Estimates, from a fitted model

Columns: ML-estimated highest optical phonon frequency [cm⁻¹]; ML-estimated atomic volume [Å³]; ML-estimated formation energy [eV/atom]; ML-estimated bulk modulus [gigapascals]
Sn3AsO4F3 (#146): 848 16.8 -1.9 23.6
O3Ti: 998 11.0 -2.5 85
Rb2Nd2Te3O10 (#139): 756 18.3 -2.1 39.5
Ba2KIO6: 722 16.1 -2.1 79
Gd4Zr3O12: 755 13.4 -3.8 157
CuH2S2: 2461 14.1 -0.22 30.9
Sc4Sn3O12: 757 11.5 -3.0 200
MnNbZn3 (C2/c): 297 15.0 -0.14 120
Sm2MoTe2O10: 867 14.2 -2.4 82
Hf0.97Ru0.03O2: 773 11.3 -3.8 200
Si9N7: 900 11.8 -0.9 162
ScBr3: 283 30 -2.0 15.5
Sr2MgTeO6: 789 12.4 -2.7 140
BaW4.8Mo1.2S8: 455 19.7 -0.9 69
chalcopyrite CdSnSb2: 191 34 -0.05 47.8
Na2Zn(WO4)2 (P-1): 940 13.7 -2.2 54
KCl0.85I0.15O3: 977 17.1 -0.8 17.7
Pd0.6Be0.4CrO2: 803 10.2 -2.0 188
Bi0.04Te0.96: 151 34 -0.02 22.9
CaMoO3(SeO3): 965 13.9 -2.0 52
Sr3Nb2ZnTe9: 240 31 -1.0 34.7
Cs2MgS4: 511 32 -1.2 18.3
HoMo6Pd8: 262 15.6 -0.22 205
LaB3O15Cs9F15 (#176): 1300 19.9 -2.1 17.4